formula  method  remark  electron Schottky barrier [eV]
ZrNi₂Si₂ deposited on O-terminated diamond(110)  ML-r2SCAN with HSE06 band edges  this method failed a lab check  3.17
TaV₂ deposited on 4H-SiC(0001)  ML-r2SCAN with HSE06 band edges  this method failed a lab check  1.15